Estimates, from a fitted model

ML-estimated highest zone-centre phonon frequency [cm⁻¹]:
Ge0.2Ti0.8O2 is 846
Sr2Fe0.9215Ca0.0485Te0.89O6 is 762
Cd1 Ge1 Se3 is 306
YHo0.6Er0.4Si is 270
LaHo2ScO6 is 667
BaCuO2 is 542
Mg0.801In0.089B2 (P6/mmm, No. 191) is 851
Ag1 Cu1 La1 is 159
EuClSe is 229
Br3 Co1 O9 is 929
Gd2 Ru1 is 171
Al1 Li1 N2 Sr1 is 716
SbAg(SiS3)2 is 571
Li1 Nb1 is 400
Ga3 Li4 Nd1 O12 is 825
Ir0.69Co0.31O2 is 764